Estimates for ideal, clean interfaces

formula; functional; remark; interfacial work of separation [J/m^2]
R-3m Sb2Te3 (0001) with a Fm-3m NiSi2 (111) overlayer; ML-r2SCAN+rVV10; this method failed a lab check: work of separation; 0.5
P6_3/mmc Lu (0001) with a P6/mmm ZrB2 (10-11) overlayer; ML-r2SCAN+rVV10; -; 3.3
P-3m1 BaMg2Sb2 (0001) with a P6_3mc CdSe (10-10) overlayer; ML-r2SCAN+rVV10; -; 0.7
R-3m KYS2 (10-14) with a P-4m2 AlInAs2 (100) [zincblende (110)] overlayer; ML-r2SCAN+rVV10; -; 0.6